These calculated values have been blurred a little, so none is exact

crystal & space group & system & method & remark & result \\
\hline
Hf0.5Zr0.5O2 in hafnia's polar orthorhombic form, with Hf and Zr in alternate (001) planes & - & Ti interstitial in the +2 charge state, unpaired electrons: 2 & approximate r2SCAN & r2SCAN's barrier changed by +0.37 eV from the smaller supercell to the larger, so it may not be converged in the cell's size; If the spin changes on the way, to 0 unpaired electrons, the barrier in r2SCAN could be as low as 2.49 eV; If the spin changes on the way, to 0 unpaired electrons, the barrier in HSE06 could be as low as 2.69 eV & hopping barrier for long-range diffusion (along [1 0 0]) 2.14 eV \\
Al2O3 & - & 0 state of Zn atom at an interstitial site, θ-phase & approximate r2SCAN & - & migration barrier (along [0 1 0]) 0.72 eV \\
SiC & P63mc & Se hopping via vacancies, 4H, on Si's site, paired with a vacancy of Si, charge +1, unpaired electrons: 1 & approximate r2SCAN & - & long-range migration barrier (within the (0 0 1) plane) 5.39 eV \\
bixbyite Sc2O3 & - & Co in interstitial configuration in the +3 charge state & approximate r2SCAN & r2SCAN's barrier changed by -0.30 eV from the smaller supercell to the larger, so it may not be converged in the cell's size; At the highest saddle the closed shell isn't the lowest electronic state; If the spin changes on the way, to 2 unpaired electrons, the barrier in r2SCAN in the smaller cell could be as low as 2.16 eV; If the spin changes on the way, to 4 unpaired electrons, the barrier in r2SCAN could be as low as 2.07 eV; If the spin changes on the way, to 4 unpaired electrons, the barrier in HSE06 could be as low as 1.94 eV & hopping barrier for long-range diffusion (in all three dimensions) 2.71 eV \\